# Approximate values from a learned model for real and hypothetical materials (not first-principles results)

[ML-r²SCAN+rVV10 with HSE06 band edges] hexagonal LaSeF(0001)/tetragonal CuInSe2(101) interface: valence offset (film less substrate) = -0.36 eV
[ML-r2SCAN] triclinic CuAl2SbO6 (space group P-1, #2): bulk modulus = 127 GPa
[ML-r²SCAN+rVV10] Pnma MoO3(100) on Pnma Co2Si(101) (remark: this method failed a lab check): work of separation = 1.56 J/m²
[ML-r²SCAN+rVV10] tetragonal ZrAsS (space group P4/nmm, #129): estimated band gap = 0.00 eV